Machine-learning estimates (not calculations).

Task: estimate the ML-DFT-r2SCAN result for Sc5NPd4 (space group P4/mmm).
Answer: figure of merit ρ0λ 11.3 ×10⁻¹⁶ Ω m²

Q: What does ML-r²SCAN and r²SCAN+rVV10 give for TlF3 (space group C2/m)?
A: The electronic polarizability is 5.23 Å³ per formula unit.

Task: estimate the ML-DFT-r2SCAN result for Pd6SnSbNi (space group I4mm).
Answer: ε2^inter(2 eV) 18.8

Q: What does ML-DFT-HSE06 give for NaBi4Mg2O4F9 (space group C2/c)?
A: The total magnetic moment per atom is 0.000 μ_B/atom.